Estimated by a model fitted to DFT

formula, space group, case, functional, remark, distance of the 0/-2 level below the conduction band [eV]
monoclinic HfO2, P21/c, B occupying one Hf site as a nearest neighbour of Lu occupying one Hf site, ML-HSE06, shallow levels aren't counted, 4.33